crystal & space group & functional & optical birefringence (λ → ∞) \\
\hline
monoclinic Tl$_8$Co$_9$Cu$_7$AgCl$_{34}$ & P2$_1$, no. 4 & ML-r²SCAN+U+rVV10 shifted to the HSE06 gap & 0.041 \\
triclinic Na$_3$Ce$_4$Ni$_3$Br$_{19}$ & P$\bar{1}$, no. 2 & ML-r²SCAN+U+rVV10 shifted to the HSE06 gap & 0.043 \\
tetragonal BaCu$_4$VO(PO$_4$)$_4$ & P42$_1$2, no. 90 & ML-r²SCAN+U shifted to the HSE06 gap & 0.044 \\
monoclinic K$_3$HfF$_7$ & Cm, no. 8 & ML-r²SCAN shifted to the HSE06 gap & 0.0045 \\
triclinic C$_{13}$H$_{12}$Cl$_2$N$_4$OSr & P$\bar{1}$, no. 2 & ML-r²SCAN+rVV10 shifted to the HSE06 gap & 0.33 \\
SiAg14Sn3Se12 & Cmcm & ML-r²SCAN shifted to the HSE06 gap & 0.131 \\
orthorhombic K$_2$TlI$_3$ & Immm, no. 71 & ML-r²SCAN shifted to the HSE06 gap+SOC & 0.055 \\
orthorhombic Er$_2$(SO$_4$)$_3$ & Pbcn, no. 60 & ML-r²SCAN shifted to the HSE06 gap & 0.0051 \\
orthorhombic K$_2$Al$_2$O(OLi)$_6$ & Fmm2, no. 42 & ML-r²SCAN shifted to the HSE06 gap & 0.0067 \\
monoclinic La$_7$YW$_4$O$_{24}$ & C2/c, no. 15 & ML-r²SCAN shifted to the HSE06 gap & 0.059 \\
C22H34O4 & P-1 & ML-r²SCAN+rVV10 shifted to the HSE06 gap & 0.180 \\
triclinic C$_{18}$H$_{10}$Br$_2$La$_4$O$_4$ & P$\bar{1}$, no. 2 & ML-r²SCAN+rVV10 shifted to the HSE06 gap & 0.28 \\